# Properties predicted by machine learning for materials that may not exist (not calculations)

Task: estimate the ML-DFT-r2SCAN result for Sc4RuBi2 [I4/mcm].
Answer: cohesive energy with SOC 4.33 eV/atom

Q: What does ML-DFT-r2SCAN give for Ca6Si2P [Immm]?
A: The cohesive energy with SOC is 3.45 eV/atom.

Task: estimate the ML-DFT-r2SCAN result for LaHfCo4Al2 [P-6m2].
Answer: cohesive energy with SOC 4.70 eV/atom

Q: What does ML-DFT-r2SCAN give for La2MoNi [P4/mmm]?
A: The cohesive energy with SOC is 4.41 eV/atom.

Task: estimate the ML-DFT-r2SCAN result for orthorhombic Ta$_3$ZrGe$_2$ [Amm2].
Answer: cohesive energy with SOC 6.47 eV/atom

Q: What does ML-DFT-r2SCAN give for orthorhombic IrPdBi$_2$O$_8$ [Cmmm]?
A: The cohesive energy with SOC is 3.82 eV/atom.

Task: estimate the ML-DFT-r2SCAN result for tetragonal SnLaCa$_2$N [P4/mmm].
Answer: cohesive energy with SOC 4.34 eV/atom

Q: What does ML-DFT-r2SCAN give for monoclinic BiSn$_4$Pb [C2/m]?
A: The cohesive energy with SOC is 2.51 eV/atom.

Q: What does ML-DFT-r2SCAN give for monoclinic TaGdCa$_2$O$_6$ [P2$_1$]?
A: The cohesive energy with SOC is 6.71 eV/atom.

Q: What does ML-r²SCAN+rVV10 give for monoclinic Hg$_3$GeTe$_2$F$_6$ [C2/m]?
A: The cohesive energy with SOC is 3.06 eV/atom.

Task: estimate the ML-DFT-r2SCAN result for orthorhombic InAu$_2$Ni$_2$ [Imma].
Answer: cohesive energy with SOC 3.74 eV/atom

Task: estimate the ML-DFT-r2SCAN result for rhombohedral Sn$_2$LiS [R$\bar{3}$m].
Answer: cohesive energy with SOC 3.18 eV/atom

Task: estimate the ML-DFT-r2SCAN result for monoclinic Ta$_{12}$Li$_3$O$_{31}$ [Pm].
Answer: cohesive energy with SOC 7.00 eV/atom

Task: estimate the ML-DFT-r2SCAN result for tetragonal Ga$_2$BiRhCu [P4/nmm].
Answer: cohesive energy with SOC 3.43 eV/atom

Q: What does ML-DFT-r2SCAN give for rhombohedral GaCu$_2$NiSc$_4$ [R$\bar{3}$m]?
A: The cohesive energy with SOC is 4.33 eV/atom.

Q: What does ML-DFT-r2SCAN give for SrBiF5 [P21/c]?
A: The cohesive energy with SOC is 4.35 eV/atom.